Output of a DFT surrogate for possibly hypothetical materials (not first-principles results).

Zr (Fm-3m, No. 225), platinum dissolved at low concentration by ML-r2SCAN meta-GGA → heat of solution from its element -1.59 eV
Sr2SiO4 (Pmn2_1, No. 31) by ML-r2SCAN meta-GGA → mean lattice thermal conductivity with one isotope of each element at 300 K by the Boltzmann equation in r2SCAN 1.42 W/(m K)
CaAl2S4 (Cccm, No. 66), S_i, in the growth that favours it most by ML-r²SCAN with HSE06 band edges (remark: further charges may be stable) → formation energy with Fermi level in mid gap 1.04 eV
La2Co2Zn15 (R-3m, No. 166) by ML-r2SCAN meta-GGA → plasma frequency 2.66 eV
LaAg3Sb2 (Cmmm, No. 65) by ML-r2SCAN meta-GGA → predicted band gap 0.00 eV
SrW5B18(0001) slab (P3m1, No. 156) by ML-r2SCAN meta-GGA → adsorption energy of O by r2SCAN -1.31 eV
amorphous La47Al23Si21Sr9 oxide by ML-r2SCAN meta-GGA (remark: a learned potential made the glass) → static dielectric constant 15.7
HgCd3Te4 (I-42m, No. 121), F_Te, in the growth that favours it most by ML-r²SCAN+rVV10 with HSE06 band edges (remark: further charges may be stable) → formation energy with Fermi level in mid gap 1.35 eV
BaLa2Be4Zn2Ga12 (P3m1, No. 156) by ML-r2SCAN meta-GGA → plasma frequency 3.89 eV
ZnGaSiF9 (P-3m1, No. 164) by ML-r2SCAN meta-GGA → electronic permittivity by r2SCAN 2.08
Sc4Co3Zn(110) slab (Im-3m, No. 229) by ML-r2SCAN meta-GGA → surface energy 1.66 J/m²
a-Co45Ga20B35 (at.%) by ML-r2SCAN meta-GGA (remark: a learned potential made the glass; the modulus is about 15% above a fully relaxed glass's) → Young's modulus 174 GPa